Surrogate-model predictions

quartz-type GeO2, B on interstitial sites in the -1 charge state
functional: estimated r2SCAN
diffusion barrier: 2.18 eV

diamond-cubic Ge in Fd-3m, substitutional N on the Ge site directly beside the Mn interstitial
functional: ML-predicted HSE06
binding energy of the complex formed via N_Ge(0) + Mn_i(+1) → N_Ge–Mn_i(+1): 1.73 eV

monoclinic HfO2, extra, interstitial Be atom beside Al at a Hf site
functional: ML-HSE06
complex binding energy, Al_Hf(-1) + Be_i(+2) → Al_Hf–Be_i(+1): 1.47 eV

zinc-blende GaAs, single Si atom replacing Ga and Na substituting for Ga side by side
functional: estimated HSE06
energy released by the reaction Na_Ga(-1) + Si_Ga(+1) → Na_Ga–Si_Ga(0): 0.52 eV